Read every value below as a machine-learned estimate of what the stated method would give, not as a calculation or measurement. Some random noise has been added.

When Mg(0001) deposited over 3.8 C atoms per square nanometre on Hf-ended orthorhombic perovskite-type SrHfO3(101) (remark: not checked against measurements) is treated with ML-estimated r2SCAN, the relaxed separation work (lower of the values for leaving the impurity on the film or on the substrate) is 0.96 J/m2.
In ML-estimated r2SCAN+rVV10, the relaxed interfacial work of separation associated with the Au(001)/rutile-type IrO2(100) interface with 4.7 atoms/nm² of Ti (remark: this method has passed no lab check, and failed one on pairs that react) is 1.9 J/m².
ML-estimated r2SCAN+rVV10 predicts the film-substrate work of separation (including relaxation, with the impurity remaining on the surface where it is more stable) for the Tl(0001)/B-ended CuAl2-type W2B(001) stack with an amount of H equivalent to 0.92 ML between the layers (remark: this method has passed no lab check, and failed one on pairs that react) to be 0.9 J/m2.
Going by ML-estimated r2SCAN+rVV10, the interfacial work of separation (both surfaces relaxed, impurity retained by the one that binds it more strongly) for a film of Cd(0001) on baddeleyite-type HfO2(001) with H impurities at 1.0e15 cm⁻² at the interface (remark: this method failed a lab check: a work of adhesion's change between two substrates) should be 0.3 J/m2.
With ML-estimated r2SCAN+rVV10, the relaxed work of separation (cost per unit area of detaching the film, with the impurity on the more favourable face) for a film of Cd(0001) on TiO2-ended cubic perovskite-type BaTiO3(001) with Cr at 5.3 atoms per nm² at the interface (remark: this method failed a lab check: a work of adhesion's change between two substrates) is about 1.4 J/m2.
According to ML-estimated r2SCAN+rVV10, the work of separation (relaxed, with the impurity staying on whichever surface gives the lower energy) for N-ended tungsten carbide-type TaN(10-12) covered first with a sheet density of 1.4e15 O atoms per cm² and then with W(110) (remark: this method has passed no lab check, and failed one on pairs that react) equals 1.4 J/m².
[ML-estimated r2SCAN] The relaxed interfacial work of separation for YF3(010) (β-YF3 structure) covered first with 1.4e15 H atoms per square centimetre and then with Rh(111) (remark: not checked against measurements) is 0.0 J/m².
If you need the interfacial work of separation for Sr-ended orthorhombic perovskite-type SrZrO3(101) coated with Mo(110), with 0.89 ML of F at the boundary (remark: not checked against measurements), ML-estimated r2SCAN gives 0.79 J/m2.
For an interface holding Cl at an areal density of 9.6 nm^-2 between CuZn(110) and Mg-ended KMgF3(001) (cubic perovskite structure) (remark: this method failed a lab check: a work of adhesion's change between two substrates), the interfacial work of separation at the ML-estimated r2SCAN+rVV10 level of theory is 0.5 J/m2.
